Zr3Al4V3CoMoO24 [P-1] by ML-r2SCAN => effective mass of a hole (m*_h) 9.0 m_0
HfF4 [P2_1/c] by ML-r2SCAN => effective mass of a hole (m*_h) 7.0 m_0